{"compound": "C₁₇H₁₂I₂N₂O₂Pb", "space_group": "P1̄", "method": "ML-r2SCAN+rVV10", "electron density of states mass [m_e]": 5.5}